A fitted model's guesses for possibly hypothetical materials (not first-principles results):

compound  symmetry  method  result
Cd4 O11 Sn4  P1  ML-DFT-r2SCAN  hole density-of-states effective mass 3.1 m_0
Al1 Ir1 Mg1 Ti1  F-43m  ML-DFT-r2SCAN  max. shear d coefficient 2.8 pC/N
LaGa2 (10-11) on BiCuS2 (001)  -  ML-r2SCAN+rVV10  interface dipole -1.3 eV
Ca1 O4 Zn3  Pmn21  ML-DFT-HSE06  optical reflectivity at photon energies below E_g 0.09
Br5 Cd1 Li1 Rb2  Cmc21  ML-r2SCAN+rVV10  predicted direct band gap 3.4 eV
HfAl4Ni5Mo3Au  P-3m1  ML-DFT-r2SCAN  percentage of solar radiation absorbed by an opaque slab 44 %
K1 Nd1 O12 V4  P21  ML-r2SCAN shifted to the HSE06 gap  Abbe number 22
As2 Bi7 Ca1 Sb7  C2221  ML-DFT-r2SCAN  percentage of solar radiation absorbed by an opaque slab 30 %
Ge3 Li2 Si1  Imm2  ML-DFT-r2SCAN  figure of merit ρλ along the optimal transport axis 14 ×10⁻¹⁶ Ω m²
Cu3Au (111) on top of corundum-structured Al2O3 (0001)  -  ML-r2SCAN+rVV10  interlayer distance at the interface 2.1 Å
Ga2 Pt2 Rh1  P-3m1  ML-DFT-r2SCAN  negative of the ratio of the real to the imaginary part of the permittivity at 633 nm 0.2
Cl18 Mn1 Na6 Np2 Pu1  P3c1  ML-r2SCAN+rVV10  mass per unit volume 3.4 g/cm^3